Estimated by a model fitted to DFT

According to ML-predicted hybrid DFT (HSE06), Fe_{Hf}-S_{O} in baddeleyite-type HfO2 has a complex binding energy for neutral pair from neutral constituents (energy cost of separating the pair) of 1.97 eV.